Machine-learning estimates, not calculations

compound  space group  case  functional  remark  result
corundum aluminum oxide  R-3c  Mn diffusing interstitially, neutral charge state  ML-r2SCAN  -  migration barrier 2.42 eV
bixbyite indium(III) oxide  Ia-3  Co_i–Ga_In  ML-predicted HSE06  -  binding energy (positive if they attract) (Fermi level at the conduction band's bottom) 0.29 eV
quartz (silicon dioxide)  P3221  Zr_Si–Nb_Si  ML-HSE06  -  binding energy (positive if they attract) (Nb_Si(0) + Zr_Si(0) → Nb_Si–Zr_Si(0)) 0.25 eV
zinc-blende ZnTe  -  P_Te–C_Te  ML-HSE06  shallow levels aren't counted  transition level above valence band (-1/-3) 0.68 eV
Ga2O3  C2/m  B migration by the interstitial mechanism, β-phase, charge +1  ML-HSE06  -  migration barrier 1.3 eV
InGaZnO4 (IGZO)  P2/m  V_O–Ta_Ga, ordered alloy  estimated HSE06  shallow levels aren't counted  transition level above valence band (+4/+2) 1.99 eV
wurtzite gallium(III) nitride  P63mc  V_Ga–In_Ga  ML-estimated HSE06  shallow levels aren't counted  transition level above valence band (0/-1) 1.39 eV
diamond-cubic silicon  Fd-3m  Ga diffusing interstitially, 1- charge state  ML-predicted r2SCAN  -  migration barrier 0.89 eV
polar orthorhombic hafnia  Pca21  Fe diffusing interstitially, neutral charge state  ML-predicted r2SCAN  -  migration barrier 1.55 eV
3C-silicon carbide  -  P_C–As_Si  surrogate HSE06  -  binding energy (positive if they attract) (As_Si(+1) + P_C(+1) + 2 e⁻ → As_Si–P_C(0)) 0 eV
diamond-cubic Ge  Fd-3m  Pt on Ge's site next to Sn on Ge's site  estimated HSE06  -  binding energy (positive if they attract) (Fermi level at the valence band's top) 0.14 eV
ZB indium(III) phosphide  -  F_P–Al_In  surrogate HSE06  -  binding energy (positive if they attract) (Al_In(0) + F_P(0) → Al_In–F_P(0)) 0.36 eV